Properties predicted by machine learning for materials that may not exist (not first-principles results)

compound & space group & system & method & lattice thermal conductivity [W/(m K)] \\
\hline
BaMgTe2 & Pnma & at 300 K & ML-r2SCAN+rVV10 & 0.83 \\
Al1 As1 O12 Sc6 & #1 & at 300 K & ML-r²SCAN & 5.2 \\
Ac2 Ca1 Mn1 O6 & #148 & at 300 K & ML-r2SCAN+U & 1.57 \\
BiCuO2 & C2/c & at 300 K & ML-r²SCAN & 3.21 \\
Ag1 Al1 Ba1 Se3 & #11 & at 300 K & ML-r²SCAN & 0.95 \\
Cu3AuO2 & R-3m & at 300 K & ML-r2SCAN+U & 3.11 \\
LaSc3N4 & P2/c & at 300 K & ML-r²SCAN & 4.1 \\
BiAl(BO3)2 & R-3 & at 300 K & ML-r²SCAN & 7.3 \\